# Output of a DFT surrogate for possibly hypothetical materials (not simulated directly)

- YGaO<sub>3</sub> (R3): ML-r²SCAN e⁻ polaron binding energy 127 meV
- LuBi<sub>3</sub>O<sub>6</sub> (R-3): ML-r²SCAN e⁻ polaron binding energy 168 meV